Estimated by a model fitted to DFT

{"compound": "H-phase Ti2AlN(0001)/trigonal MgO2H2(0001) interface", "method": "estimated r2SCAN+rVV10", "remark": "this method failed a lab check: work of separation", "work of separation [J m-2]": 0.63}
{"compound": "hexagonal Hf(10-11)/orthorhombic Cu3Sn(100) interface", "method": "estimated r2SCAN+rVV10", "work of separation [J m-2]": 3.32}
{"compound": "Al3Sc(111)/NaTaO3(010) stack", "method": "estimated r2SCAN+rVV10", "remark": "this method failed a lab check: a work of adhesion's change between two substrates", "work of separation [J m-2]": 0.84}
{"compound": "hexagonal Hf5Ge3(0001)/cubic Ge(111) interface", "method": "estimated r2SCAN+rVV10", "remark": "this method failed a lab check: work of separation", "work of separation [J m-2]": 2.71}
{"compound": "cubic Nb3Sn(110)/tetragonal MgH2(100) interface", "method": "estimated r2SCAN+rVV10", "remark": "this method failed a lab check: work of separation", "work of separation [J m-2]": 2.59}
{"compound": "hexagonal ScTe(10-10)/tetragonal BPO4(100) interface", "method": "estimated r2SCAN+rVV10", "remark": "this method failed a lab check: work of separation", "work of separation [J m-2]": 0.76}
{"compound": "Pb(111) on TaB(101) (CrB structure)", "method": "estimated r2SCAN+rVV10", "remark": "this method has passed no lab check, and failed one on pairs that react", "work of separation [J m-2]": 1.96}
{"compound": "Pnma Ni2Si(100) on I4/m Hf5Te4(100)", "method": "estimated r2SCAN+rVV10", "work of separation [J m-2]": 1.74}
{"compound": "orthorhombic HfSi2(021)/cubic TbHg(100) interface", "method": "estimated r2SCAN+rVV10", "work of separation [J m-2]": 2.95}
{"compound": "cubic LuNiSb(110)/half-Heusler ZrCoBi(110) interface", "method": "estimated r2SCAN+rVV10", "work of separation [J m-2]": 3.48}
{"compound": "Pnnm NiSb2(010) on Fm-3m ScS(100)", "method": "estimated r2SCAN+rVV10", "work of separation [J m-2]": 1.02}
{"compound": "Fd-3m LiGa(110) on Pnnm RuAs2(001)", "method": "estimated r2SCAN+rVV10", "remark": "this method failed a lab check: work of separation", "work of separation [J m-2]": 2.08}
{"compound": "Pm-3m HoRh(111) on P63mc CdS(0001)B", "method": "estimated r2SCAN+rVV10", "remark": "this method failed a lab check: work of separation", "work of separation [J m-2]": 2.38}
{"compound": "monoclinic Pd7Se2(001)/orthorhombic antiperovskite Ba3GeO(010) interface", "method": "estimated r2SCAN+rVV10", "remark": "this method failed a lab check: work of separation", "work of separation [J m-2]": 1.81}
{"compound": "Pm-3m ScRh3(100) on I41/a BaWO4(001)", "method": "estimated r2SCAN+rVV10", "remark": "this method failed a lab check: work of separation", "work of separation [J m-2]": 1.45}
{"compound": "hexagonal AuSn(10-10)/hexagonal TiSe(10-10) interface", "method": "estimated r2SCAN+rVV10", "work of separation [J m-2]": 0.81}